Estimates for ideal, clean interfaces

formula	functional	remark	work of separation [J/m²]
RuAl(110)/N-terminated ε-TaN-structured TaN(11−21) interface	estimated r2SCAN+rVV10	this method has passed no lab check, and failed one on pairs that react	3.3